Estimates, from a fitted model

Columns: ML-estimated bandgap [eV]; ML-estimated bulk modulus [gigapascals]; ML-estimated atomic volume [Å³]; ML-estimated Debye temperature [K]
BiI0.4Br0.6, 0.17 19.2 36 110
Li5.9Ag0.1Si2O7, 5.8 80 9.7 700
Pr2GeTeO4, 2.3 100 17.0 320
Ga0.68In0.32As0.1Sb0.9, 0.47 56 29 250
TiCu0.25Cd0.75O3, 2.6 166 11.4 470
In0.95La0.05Sb, 0.27 48.7 33 200
Te3Y2, 1.1 39.1 34 210
KTmSe2, 3.2 41.2 28 240
NaTi2BiS6, 1.1 39.6 21 260
Si0.61Ge0.39, 1.0 89 21 490
P-1 K2Y8.5In1.5H6O19, 4.7 95 12.7 430
KTbSe2O8, 4.7 48.0 14.8 300
Ag2HgGeTe4, 0.39 42.4 31 150
Mg(YS2)2, 3.3 70 24 310
Sb5I0.2Cl0.8O7, 3.0 32.0 18.1 230
Mg3Tl2Se4, 2.2 32.5 26 190
Tl7.5P4Ru0.06Cl5.94, 1.9 21.5 28 130
HoFe0.27Cr0.73O3, 2.2 193 11.1 500
C2/m Cs0.13K0.87Cr5Se8, 0.77 55 21 250
FeAg3Sb2O8, 1.9 133 12.8 330
Hg4In2O2S5, 1.9 46.5 22 160
CoC2O3, 3.7 35.1 13.4 360
Ga1.7Ag0.21S2.79, 2.9 47.7 22 290
BaLu2SrO5, 4.8 116 15.5 350
CuBSe0.01S1.99, 3.6 131 14.3 490
Fd-3m Hg(BiO2)2, 2.4 52 17.0 180
GaAgSiS4, 3.4 45.2 21 280
RbCeAgS3, 1.8 33.7 27 210
Rb2LaAg3Te4, 1.6 27.7 32 150
In2Ba3Ge2Sb2Se9, 1.6 31.7 30 190
Fd-3m ZnSc2S2.69Se1.31, 1.8 79 21 330
Ba0.96Sr0.04MoO4, 4.4 57 16.5 300